Rough figures, taken from calculations and perturbed at random.

The approximate r2SCAN+rVV10 with HSE06 band edges data give the Schottky barrier height for electrons for Rh(111) on C(001) (diamond structure) as 4.69 eV.
Here the pairing energy for neutral pair from neutral constituents (positive means attraction) for As on Ga's site next to C on As's site in zinc-blende GaAs (F-43m) is given by approximate HSE06 hybrid DFT as 0.94 eV.
Next is V_Al-mediated W_Al diffusion in aluminum (Al) (No. 225, fcc), where approximate r2SCAN meta-GGA puts the diffusion activation energy at 3.54 eV.
In approximate HSE06 hybrid DFT, the pairing energy for (Al_B-V_N)′ from Al_B^× + V_N′ (positive means attraction) associated with an aluminum–vacancy defect pair (Al_B–V_N) in h-boron nitride (No. 194) (remark: Al_B–v_N(-1) has rearranged away from the named sites) is about 3.3 eV.
For reference, the approximate HSE06 hybrid DFT migration energy for two-dimensional diffusion in the (0 0 1) plane for Ru migration by the interstitial mechanism in GaN (P63mc, wurtzite, charge +2) (remark: At the highest saddle the closed shell isn't the lowest electronic state; If the spin changes on the way, to 2 unpaired electrons, the barrier in r2SCAN could be as low as 2.25 eV; If the spin changes on the way, to 2 unpaired electrons, the barrier in HSE06 could be as low as 2.46 eV) is about 2.74 eV.
For In for Si in plane 4 (site 2, with 2 Ge and 2 Si as neighbours) at a contact of amorphous Ni0.50(Si,Ge)0.50 on Si0.5Ge0.5, sample 3, approximate r2SCAN (VASP, relaxed, spin orbit: False) gives the segregation energy ΔE_seg vs. bulk as about -0.51 eV.
When Ga_i migration in zirconium orthosilicate (ZrSiO4) (No. 141, zircon-type, charge state +1) is treated with approximate r2SCAN meta-GGA, the 3D migration energy E_m (upper bound) is 2.07 eV.
The pairing energy for neutral pair from neutral constituents (positive means attraction) that approximate HSE06 hybrid DFT assigns to a chlorine–oxygen defect pair (Cl_O–O_i) in baddeleyite (zirconium oxide) (remark: Cl_O–O_i(0) has rearranged away from the named sites) is 2.27 eV.
Approximate HSE06 hybrid DFT | a calcium–germanium defect pair (Ca_Y–Ge_Y) in cubic yttrium(III) oxide (No. 206) | E_c − ε(0/+) | 4.33 eV
For the migration energy for two-dimensional diffusion in the (-1 0 2) plane of In_i migration in zirconium oxide (ZrO2) (No. 14, monoclinic, charge state +3), approximate HSE06 hybrid DFT yields 2.09 eV.
What does approximate r2SCAN meta-GGA give for the migration energy for two-dimensional diffusion in the (0 0 1) plane of Zn_i migration in lanthanum(III) oxide (La2O3) (No. 164, hexagonal, charge state +2) (remark: The lowest form's or the saddle's largest moves, in the smaller cell and then in HSE06, add up to over 0.8 Å, so HSE06's value is less sure)? 0.14 eV.
The approximate r2SCAN+rVV10 with HSE06 band edges prediction for the CBM of ZnTe relative to CdS of a ZnTe(110) [F-43m]/CdS(110) [F-43m] junction is 1.4 eV.
In this work, the pairing energy for neutral pair from neutral constituents (positive means attraction) for an oxygen–phosphorus defect pair (O_Se–P_Se) in 2H-tungsten diselenide (No. 194) at the approximate HSE06 hybrid DFT level is -0.04 eV.
Within the approximate HSE06 + spin-orbit coupling approximation, the segregation energy ΔE_seg vs. bulk for the C-for-Si substitution at plane 4, site 2 (4-fold coordinated by Si) in a-Ti0.50Si0.50-on-Si contact sample 26 takes the value 0.09 eV.
Approximate HSE06 + spin-orbit coupling | an In0.5625Al0.4375As0.125P0.875/In0.375Al0.625P heterostructure, (001) orientation, at the in-plane lattice constant of GaAs0.8125P0.1875 | VBM of In0.5625Al0.4375As0.125P0.875 relative to In0.375Al0.625P | 0.1 eV
The table lists the approximate r2SCAN meta-GGA E_m (3D) for Mg_i migration in gallium(III) phosphide (GaP) (No. 216, zinc-blende, charge state +2) as about 1.10 eV.
Modelling a-ZrO1.71N0.19/1L MoS2 (remark: a learned potential made the glass; this method failed its lab check) with approximate r2SCAN with hybrid band edges, one finds that the valence-band offset ΔE_v (barrier for holes) is about 1.1 eV.
The pairing energy for neutral pair from neutral constituents (positive means attraction) obtained with approximate HSE06 hybrid DFT for La on Hf's site next to Sr on Hf's site in HfO2 (Pca21) (remark: the host may rearrange around La_Hf–Sr_Hf(0)) is 0.37 eV.
